Predictions of a model fitted to DFT for known or invented materials.

BaSbAs (Amm2) was studied in ML-r²SCAN+rVV10, where its bulk modulus B0 equals 39.0 GPa.